Learned estimates of DFT results.

amorphous Te72Ge22Co6 oxide was studied in ML-r2SCAN (remark: a learned potential made the glass), where its static dielectric constant equals 17.4.

Within ML-r2SCAN, amorphous Si87Al13 oxynitride with 80% N (remark: a learned potential made the glass) is found to have a static dielectric constant of 8.1.

Within ML-r2SCAN, amorphous Si69B21La10 oxide (remark: a learned potential made the glass) is found to have a static dielectric constant of 5.24.

amorphous Si0.86B0.14O1.068N0.575 was studied in ML-r2SCAN (remark: a learned potential made the glass), where its static dielectric constant equals 5.04.

amorphous 46.3Al2O3·37.4SiO2·16.3La2O3 was studied in ML-r2SCAN (remark: a learned potential made the glass), where its static dielectric constant equals 10.4.

amorphous Al0.77Hf0.23O0.893N0.481 was studied in ML-r2SCAN (remark: a learned potential made the glass), where its static dielectric constant equals 12.2.

amorphous 64.9ZrO2·20.9Al2O3·14.2Ta2O5 was studied in ML-r2SCAN (remark: a learned potential made the glass), where its static dielectric constant equals 18.1.

Within ML-r2SCAN, amorphous (Al2O3)0.961(TiO2)0.039 (remark: a learned potential made the glass) is found to have a static dielectric constant of 8.7.

Within ML-r2SCAN, amorphous (Ga2O3)0.942(ZnO)0.058 (remark: a learned potential made the glass) is found to have a static dielectric constant of 11.2.

amorphous Al0.72Si0.28O0.656N0.656 was studied in ML-r2SCAN (remark: a learned potential made the glass), where its static dielectric constant equals 9.0.

amorphous Bi0.53Ta0.47O1.111N0.572 was studied in ML-r2SCAN (remark: a learned potential made the glass), where its static dielectric constant equals 28.1.

Within ML-r2SCAN, amorphous 56WO3·44PbO (remark: a learned potential made the glass) is found to have a static dielectric constant of 17.2.

Within ML-r2SCAN, amorphous 81ZnO·19Al2O3 (remark: a learned potential made the glass) is found to have a static dielectric constant of 10.7.

amorphous Si58B35P7 oxide was studied in ML-r2SCAN (remark: a learned potential made the glass), where its static dielectric constant equals 3.71.

Within ML-r2SCAN, amorphous 66.7ZrO2·28La2O3·5.3Nb2O5 (remark: a learned potential made the glass) is found to have a static dielectric constant of 24.5.

Within ML-r2SCAN, amorphous 52.9HfO2·18.4Al2O3·17.6Y2O3·11Sc2O3 (remark: a learned potential made the glass) is found to have a static dielectric constant of 16.9.